1. Zn (Pm-3n), single titanium impurity atom: ML-r²SCAN enthalpy of dissolution of the solute from its elemental form -0.21 eV
2. Mg9Si5 (R-3c), (01-12) surface: ML-RPBE ΔE_COOH* (RPBE) -1.27 eV
3. Cu3Se2 on diamond(111): ML-r²SCAN with HSE06 band edges (remark: this method failed a lab check) Ec − EF at the interface 3.94 eV
4. RbGe3As3 (Pnma), Al-for-As substitution: ML-r²SCAN+rVV10 with HSE06 band edges (remark: further charges may be stable) (0/-1) charge transition level above the VBM 0.47 eV
5. BiScO3/BiYO3 on LaInO3(001): an ML model of a dielectric-dependent hybrid + spin-orbit coupling (remark: this method failed a lab check) barrier height for electrons going from the first layer to the second layer 0.55 eV
6. Ba2Bi (I4/mmm): ML-r²SCAN+rVV10 direction-averaged coefficient of linear thermal expansion (CLTE) at 300 K 19.2 ppm/°C
7. Pd2Ga–ZnTe (001) interface: ML-r²SCAN with HSE06 band edges (remark: this method failed a lab check) Ec − EF at the interface 1.28 eV
8. a-Co23S77 (at.%): ML-r²SCAN+rVV10 (remark: a learned potential made the glass) energy of formation from the elements -0.21 eV/atom